These calculated values have been blurred a little, so none is exact

We ran approximate HSE06 on a nearest-neighbor pair of gallium at a silicon site and chlorine on the carbon site in 4H-SiC (space group P63mc) and found that its binding energy for Cl_C(0) + Ga_Si(-1) → Cl_C–Ga_Si(-1) is 0.61 eV. When the Be_Ga-Li_Ga complex in wurtzite GaN is calculated with approximate HSE06 (remark: the host may rearrange around Be_Ga–Li_Ga(+1)), the binding energy of the +1 complex is 1.1 eV. We ran approximate HSE06 on a complex of aluminum substituting for hafnium and magnesium at a hafnium site in HfZrO4 (space group Pc) (an ordered alloy) (remark: the host may rearrange around Al_Hf–Mg_Hf(0); the host may rearrange around Mg_Hf(0)) and found that its binding energy in the neutral charge state is 1.53 eV. When one Se atom in place of a host Si atom paired with S substituting for Si at nearest-neighbour distance in silicon is calculated with approximate HSE06, the reaction energy gain for S_Si(+1) + Se_Si(0) → S_Si–Se_Si(+1) is 2.05 eV. We ran approximate HSE06 on Zn on Ga's site next to interstitial Ga in β-Ga2O3 (space group C2/m) and found that its complex binding energy with E_F at mid-gap is 2.25 eV. We ran approximate HSE06 on a complex of the Zr_In substitutional defect and a single Zr atom replacing In at nearest-neighbour separation in bixbyite In2O3 and found that its reaction energy gain for Zr_In(+1) + Zr_In(+1) → Zr_In–Zr_In(+2) is -0.48 eV. We ran approximate HSE06 on C on O's site next to Sr on Hf's site in ferroelectric orthorhombic HfO2 and found that its binding energy (positive if they attract) (C_O(+1) + Sr_Hf(-2) → C_O–Sr_Hf(-1)) is 1.11 eV.